Estimates, from a fitted model

For each compound: ML-estimated band gap [electron-volts]; ML-estimated melting temperature [K]; ML-estimated atomic volume [Å³]; ML-estimated Young's modulus [GPa]; ML-estimated thermal conductivity κ [W/(m K)]
W0.1Mo0.9O3, 2.8 1100 13.3 91 4.35
EuBiMo2O9, 3.1 1400 14.7 91 1.85
Rb3MnBi15S25, 0.9 1000 26 44.1 0.67
Al6Zn6IrTe6Se11, 2.0 1300 26 55 1.64
Sr7Fe3P6AuO22, 2.4 1500 13.9 96 1.74
InAg(SbS3)2, 1.6 860 23 41.3 0.78
Cs2Na4ScBiBr12, 2.9 800 34 19.1 0.316
GdCrTeO6, 3.0 2000 12.5 180 4.57
AgBiS0.94Te0.06Se, 0.60 1000 24 46.4 0.308
Sc0.8In1.2Se3, 1.4 1300 26 49.4 1.27
K5(PO4)Se, 3.7 1000 22 31.3 1.10
GaAg3Te3, 0.9 910 27 31.6 0.370
ErInPb3S3O15, 4.3 1200 13.8 67 1.15
K2CdTe2 (Ibam, #72), 2.7 1000 38 20.4 0.89
Ba2Ta0.92Sb0.08AlO6 (C2/m, #12), 4.5 2200 12.9 246 3.82
Hg2BCl5, 3.8 390 27 13.3 0.56
LaSeBr, 2.9 1500 30 54 1.01
NdGeTe3, 0.72 1200 31 45.3 0.68
Cd0.9Cu0.1Cr2S4, 1.6 1600 19.0 86 3.81
ZrHg3F10, 4.5 780 13.9 46.7 0.77
SrNd2Ti3O10, 3.3 2000 12.4 213 1.52
CsNbPbO4, 3.7 1200 19.9 42.0 0.93
Ge0.2Te0.34Pb0.8Se0.66, 0.32 1000 29 55 0.60
Cu2Sn0.3Si0.7S3 (Cc, #9), 1.8 1200 18.4 82 1.36